Output of a DFT surrogate for possibly hypothetical materials:

crystal  space group  case  method  remark  result
Zn2CuPd2Mg  No. 164  -  ML-r²SCAN  -  color coordinate L* 85.7
In3V2Nb18Ta  No. 8  -  ML-r²SCAN  -  elastic anisotropy (universal index) 0.281
Ba2Ca2BiSbO  I4mm  -  ML-r2SCAN + SOC  -  conduction-band spin splitting 0.0 meV
Pm-3n Nb3Sn(110) on I-42d CuInSe2(101)  -  -  ML-r2SCAN+rVV10  -  interfacial dipole -1.23 eV
Ge2As2S7  No. 14  -  ML-r²SCAN  -  m*_DOS (electrons) 1.84 m_e
TmAg3GeS3O2  P-1, no. 2  Gd replacing Ge  ML-r2SCAN+rVV10 with HSE06 band edges  further charges may be stable; 4f levels left out  trap depth Ec − Et (0/-) 1.62 eV
La4Zn4Si8Ni11Pt2  No. 8  -  ML-r²SCAN  -  imaginary part of the interband dielectric function at 0.5 eV 78
YAgAs2  P4/nmm  -  ML-r²SCAN  -  spectral width of the indefinite-permittivity range 1.075 eV